The ML-estimated elastic constant c11 of Y0.75Tb0.25 has a value of 75 GPa.
Keep in mind that the ML-estimated elastic constant C11 of Al0.8Ir0.0632Co6.2568W0.88 is 330 GPa.